V$_{3}$ZnSi$_{6}$Sn$_{2}$O$_{24}$ (P$\bar{1}$, no. 2) | ML-evGW0 | predicted bandgap: 3.33 eV
Ibam Ba2ZnSb2(011) on P63/mmc GaS(0001) | ML-r2SCAN+rVV10 (remark: this method failed a lab check) | work of separation per unit area: 0.26 J/m^2
ZrC/6H-SiC(0001) interface | ML-r2SCAN with HSE06 band edges (remark: this method failed a lab check) | Schottky barrier height for electrons: 1.52 eV
MnMoTeO$_{6}$ (P2$_{1}$2$_{1}$2, no. 18) | ML-r2SCAN+U+rVV10 and HSE06 | ε$_{∞}$: 4.46
TbMg(110)/CuInTe$_{2}$(110) Schottky contact | ML-r2SCAN+rVV10 with HSE06 band edges (remark: this method failed a lab check; 4f levels left out) | Schottky barrier height for electrons: 0.13 eV
TiTaMn$_{2}$ (P4/mmm, no. 123) | ML-DFT-r2SCAN | E$_{f}$: -0.12 eV atom⁻¹
NaCuGeS$_{3}$ (P4cc, no. 103), (110) face | ML-DFT-r2SCAN | E$_{surf}$: 0.28 J/m^2
CsK$_{2}$In$_{3}$O$_{6}$ (P$\bar{3}$m1, no. 164) | ML-DFT-r2SCAN | shear modulus: 48.2 GPa